# Predictions of a model fitted to DFT for possibly hypothetical materials

BaSr₂Cd₂Ga₄O₁₁ (space group P1); ML-r2SCAN; ε∞ (r2SCAN): 3.55
KCr₂₃O₃₄ (space group Cm); ML-HSE06; heat of formation: -2.27 eV per atom
BaGeF₆ (barium hexafluorogermanate) (space group R-3m), F vacancy; ML-r2SCAN with HSE06 band edges (remark: further charges may be stable); transition level ε(0/1-) measured from the VBM: 5.77 eV
amorphous Hf65Mg23Bi12 oxide; ML-r2SCAN+rVV10 (remark: a learned potential made the glass); formation energy: -3.33 eV per atom
BaMn₂InF₇ (space group I-43d); ML-HSE06; estimated E_gap: 4.41 eV
Na₈O(SO₄)₃ (space group Fm-3c); ML-r2SCAN; heat of formation: -1.88 eV per atom
Ta₂O₅ (tantalum pentoxide) (space group I4/mmm), (110) slab; ML-r2SCAN+rVV10; ionization potential: 6.64 eV
InAs (indium arsenide) (space group P6₃mc), B substitutional on In; ML-r2SCAN+rVV10 with HSE06 band edges (remark: further charges may be stable); transition level ε(1+/0) measured from the VBM: 0.01 eV